ML-r2SCAN meta-GGA gives cubic Y<sub>3</sub>Sc<sub>3</sub>Ga<sub>8</sub>Ag<sub>8</sub>GeOs<sub>6</sub> (space group F-43m) a G of 46.5 GPa. ML-r2SCAN+rVV10 with HSE06 band edges gives the rhombohedral CuAlO<sub>2</sub> (01-12)/kesterite Cu<sub>2</sub>ZnSnS<sub>4</sub> (001) interface a barrier height for holes going from CuAlO<sub>2</sub> to Cu<sub>2</sub>ZnSnS<sub>4</sub> of -0.94 eV. ML-r2SCAN+rVV10 gives orthorhombic In<sub>3</sub>Ba<sub>2</sub>KAsP<sub>3</sub> (space group Fmmm) a B<sub>0</sub> of 38.1 GPa. ML-r2SCAN+rVV10 with HSE06 band edges predicts that the LiCoO2(10-14) (R-3m)/Bi2SiO5(100) (Cmc2_1) interface has a barrier height for holes going from LiCoO<sub>2</sub> to Bi<sub>2</sub>SiO<sub>5</sub> of 0.75 eV. ML-r2SCAN meta-GGA predicts that hexagonal Al<sub>4</sub>YN<sub>5</sub> (space group P6<sub>3</sub>mc) has a formation enthalpy of -1.54 eV per atom. ML-r2SCAN+rVV10 predicts that Sn3TeS8 (space group R-3m) (remark: without LO-TO splitting) has a highest phonon wavenumber at q = 0 (without LO–TO splitting) of 335 1/cm. ML-r2SCAN meta-GGA predicts that MgGeN (space group P4/nmm) has a Drude plasma frequency of 5.57 eV. ML-r2SCAN+rVV10 gives ML antimonene on a Pt (110) electrode a work of adhesion W<sub>adh</sub> for rigid separation of 3.27 J/m². ML-HSE06 with spin–orbit coupling predicts that Zn0.875Mg0.125Se/In0.375Ga0.625As0.125P0.875 on GaAs(001) (remark: this method failed a lab check) has a barrier height for holes going from Zn<sub>0.875</sub>Mg<sub>0.125</sub>Se to In<sub>0.375</sub>Ga<sub>0.625</sub>As<sub>0.125</sub>P<sub>0.875</sub> of -0.60 eV. ML-r2SCAN+rVV10 with HSE06 band edges predicts that P on S's site in HfS3 (space group P21/m) (in the growth that favours it most) (remark: further charges may be stable) has a ΔH<sub>f</sub> (E<sub>F</sub> = E<sub>VBM</sub> + E<sub>g</sub>/2) of 2.03 eV. ML-r2SCAN meta-GGA predicts that monoclinic Sn<sub>2</sub>USc<sub>2</sub>Sr<sub>4</sub>O<sub>14</sub> (space group Cc) has a lattice contribution to the thermal conductivity at 300 K (directional average, single isotope per element, r2SCAN + BTE) of 2.33 W/(m K). ML-HSE06 with spin–orbit coupling gives Ge0.875Sn0.125/Al0.625Ga0.375As on GaAs(110) (remark: this method failed a lab check) a barrier height for electrons going from Ge<sub>0.875</sub>Sn<sub>0.125</sub> to Al<sub>0.625</sub>Ga<sub>0.375</sub>As of 0.43 eV.